# Properties predicted by machine learning for materials that may not exist (not calculations)

[an ML model of a dielectric-dependent hybrid + SOC] Ba0.5Ca0.5Zr0.75Ge0.25O3/CaHfO3 heterojunction, pseudomorphic on KTaO3(001) (remark: this method failed a lab check): CBM of CaHfO3 relative to Ba0.5Ca0.5Zr0.75Ge0.25O3 = 0.93 eV
[ML-HSE06 + SOC] InxGa1−xN (x = 0.125)/In0.125Al0.75Ga0.125N heterojunction, pseudomorphic on GaN(0001) (remark: this method failed a lab check): CBM of In0.125Al0.75Ga0.125N relative to In0.125Ga0.875N = 0.85 eV
[ML-r2SCAN] non-crystalline Si0.53Al0.28Y0.19O1.765 (remark: a learned potential made the glass): εs = 7.26
[ML-r2SCAN+rVV10] P6_3/mmc Er(0001) covered by P6/mmm LaGa2(0001) (remark: this method failed a lab check): ideal work of separation = 3.08 J/m^2
[ML-r2SCAN+U] Er2O2(SeO4) [No. 142], (001) face, from the bulk band edges (remark: 4f levels left out): E_vac − E_VBM = 7.43 eV
[ML-r2SCAN] shandite-type Ni3Tl2S2 (remark: without LO-TO splitting): ω_max(Γ) = 404 cm⁻¹
[ML-r2SCAN+rVV10 with HSE06 band edges] monolayer h-BN/Bi(0001) (remark: this method failed a lab check): n-type Schottky barrier = 2.83 eV
[ML-r2SCAN+rVV10] Pd(001) on Re-ended ReB2(0001) (rhenium diboride structure) (remark: this method failed a lab check): ideal work of separation = 5.02 J/m^2
[ML-r2SCAN] a-SiO2/a-HfO2 interface with In–Th oxide interlayer (cation ratio 50:50) (remark: a learned potential made the glass; this method failed a lab check; the HfO2 is largely crystalline): Vth shift = -0.214 V
[ML-HSE06] amorphous Si84Ta16 oxynitride with 10% N (remark: a learned potential made the glass): predicted electronic gap counting tail states = 4.02 eV
[ML-r2SCAN] HfGe2 on Si(001), with segregated Al: interfacial energy = 0.78 J/m^2
[ML-r2SCAN+rVV10] ordered CdTe0.2S0.8 [No. 160] (remark: without LO-TO splitting): ω_max(Γ) = 296 cm⁻¹
[ML-r2SCAN+rVV10] monolayer BiOBr/Al(111): unrelaxed interfacial cleavage energy = 0.29 J/m^2
[ML-r2SCAN+D4] Zr2GeTe2 [No. 166]: bulk elastic modulus = 36.6 GPa
[ML-r2SCAN] Ta2MoSi6 (tantalum molybdenum silicide) [No. 21]: bulk elastic modulus = 204 GPa
[ML-r2SCAN] Ge4O3S5 [No. 3], (100) face: E_vac − E_VBM = 6.84 eV